Surrogate-model predictions

* cubic Au (111)/cubic YRh2 (100) junction: ML-predicted r²SCAN+rVV10 work of separation 3.21 J/m²
* hexagonal Pd2Si (11-21)/hexagonal Tb (10-10) junction: ML-predicted r²SCAN+rVV10 work of separation 3.25 J/m²
* cubic Pd (100)/cubic LaCd (110) junction: ML-predicted r²SCAN+rVV10 work of separation 4.07 J/m²
* orthorhombic Cu3Al (100)/cubic LuIr2 (111) junction: ML-predicted r²SCAN+rVV10 work of separation 4.04 J/m²
* rhombohedral PdCoO2 (0001)/cubic Li2Se (111) junction: ML-predicted r²SCAN+rVV10 (remark: this method failed a lab check: work of separation) work of separation 1.66 J/m²
* Cmmm Ta5B6(010) on P4/mbm RbAlF4(001): ML-predicted r²SCAN+rVV10 (remark: this method failed a lab check: work of separation) work of separation 0.25 J/m²
* cubic VH2 (110)/rhombohedral Al2O3 (01-12) junction: ML-predicted r²SCAN+rVV10 (remark: this method failed a lab check: work of separation) work of separation 1.36 J/m²
* cubic Co2MnSi (111)/InSe (0001) [P-6m2] junction: ML-predicted r²SCAN+rVV10 (remark: this method failed a lab check: work of separation) work of separation 1.51 J/m²
* Fdd2 Sr3P4(010) on Pnnm FeP2(101): ML-predicted r²SCAN+rVV10 work of separation 1.29 J/m²
* R-3m LaSb5O12(10-14) on Pnma ScAlO3(100): ML-predicted r²SCAN+rVV10 work of separation 1.29 J/m²
* cubic Ni (100)/orthorhombic TiB (001) junction: ML-predicted r²SCAN+rVV10 work of separation 4.34 J/m²
* tetragonal Hf2Si (211)/orthorhombic P (010) junction: ML-predicted r²SCAN+rVV10 (remark: this method failed a lab check: work of separation) work of separation 2.13 J/m²
* Pnma PtSi(100) on Pnma ZrGe(010): ML-predicted r²SCAN+rVV10 work of separation 2.73 J/m²
* hexagonal Lu (0001)/orthorhombic Y4C5 (010) junction: ML-predicted r²SCAN+rVV10 work of separation 3.3 J/m²
* cubic YAg (110)/cubic TaC (100) junction: ML-predicted r²SCAN+rVV10 work of separation 2.17 J/m²
* trigonal Ti3O (0001)/hexagonal MoP (10-11) junction: ML-predicted r²SCAN+rVV10 work of separation 4.8 J/m²
* orthorhombic ScAlO3 (100)/cubic ZnAl2O4 (110) junction: ML-predicted r²SCAN+rVV10 work of separation 1.84 J/m²
* Al (111) in contact with ζ-Fe2N-type Mo2C (110): ML-predicted r²SCAN+rVV10 (remark: this method has passed no lab check, and failed one on pairs that react) work of separation 3.78 J/m²
* Cd (0001) in contact with ilmenite-type ZnTiO3 (0001): ML-predicted r²SCAN+rVV10 (remark: this method failed a lab check: a work of adhesion's change between two substrates) work of separation 0.8 J/m²
* monoclinic Pt5Se4 (001)/cubic ZnS (110) junction: ML-predicted r²SCAN+rVV10 (remark: this method failed a lab check: work of separation) work of separation 0.61 J/m²
* Pm-3n Mo3Si(111) on Fm-3m Cu(111): ML-predicted r²SCAN+rVV10 work of separation 3.53 J/m²
* Fm-3m Cu(110) on Cmcm TaB(010): ML-predicted r²SCAN+rVV10 work of separation 4.25 J/m²
* tetragonal Ta2B (211)/cubic TiRe (110) junction: ML-predicted r²SCAN+rVV10 work of separation 5.44 J/m²
* rhombohedral Ni3C (01-12)/trigonal CaI2 (0001) junction: ML-predicted r²SCAN+rVV10 (remark: this method failed a lab check: work of separation) work of separation 0.54 J/m²